# Learned estimates of DFT results for real and hypothetical materials (not simulated directly)

Within ML-r²SCAN+rVV10 with HSE06 band edges, 1L-SnSe2 in contact with HfTe2 (remark: this method failed a lab check) is found to have an electron barrier of 0.2 eV.

monolayer PtTe2 on ZrN(100) was studied in ML-r²SCAN+rVV10 with HSE06 band edges (remark: this method failed a lab check), where its electron barrier equals 0.6 eV.

1L-ZrS2 in contact with Ga (010) was studied in ML-r²SCAN+rVV10 with HSE06 band edges (remark: this method failed a lab check), where its electron barrier equals 0.4 eV.

Within ML-r²SCAN+rVV10 with HSE06 band edges, 1L-BiOI in contact with Pd (110) (remark: this method failed a lab check) is found to have an electron barrier of -0.2 eV.

Within ML-r²SCAN+rVV10 with HSE06 band edges, 1L-BiOI in contact with Ag (111) (remark: this method failed a lab check) is found to have an electron barrier of -0.6 eV.

1L-WSe2 in contact with CuZn (110) was studied in ML-r²SCAN+rVV10 with HSE06 band edges (remark: this method failed a lab check), where its electron barrier equals 0.7 eV.

1L-SnS2 in contact with Au (111) was studied in ML-r²SCAN+rVV10 with HSE06 band edges (remark: this method failed a lab check), where its electron barrier equals 0.2 eV.

monolayer α-In2Se3 (octahedral In down) on Ir(100) was studied in ML-r²SCAN+rVV10 with HSE06 band edges (remark: this method failed a lab check), where its electron barrier equals 0.0 eV.

1L-PbI2 in contact with Re (0001) was studied in ML-r²SCAN+rVV10 with HSE06 band edges (remark: this method failed a lab check), where its electron barrier equals -0.1 eV.

1L-WSe2 in contact with ZrC (100) was studied in ML-r²SCAN+rVV10 with HSE06 band edges (remark: this method failed a lab check), where its electron barrier equals 0.5 eV.

Within ML-r²SCAN+rVV10 with HSE06 band edges, monolayer MoSSe (S side down) on Hf(0001) (remark: this method failed a lab check) is found to have an electron barrier of 0.8 eV.

1L-PdSe2 in contact with Ni (100) was studied in ML-r²SCAN+rVV10 with HSE06 band edges (remark: this method failed a lab check), where its electron barrier equals 1.0 eV.

1L-MoSSe (S side down) in contact with Fe (110) was studied in ML-r²SCAN+rVV10 with HSE06 band edges (remark: this method failed a lab check), where its electron barrier equals 0.6 eV.

1L-ZrS3 in contact with Ga (010) was studied in ML-r²SCAN+rVV10 with HSE06 band edges (remark: this method failed a lab check), where its electron barrier equals 0.1 eV.

Within ML-r²SCAN+rVV10 with HSE06 band edges, monolayer GaTe on Ru(10-10) (remark: this method failed a lab check) is found to have an electron barrier of 0.8 eV.

Within ML-r²SCAN+rVV10 with HSE06 band edges, 1L-WS2 in contact with TiN (100) (remark: this method failed a lab check) is found to have an electron barrier of 0.1 eV.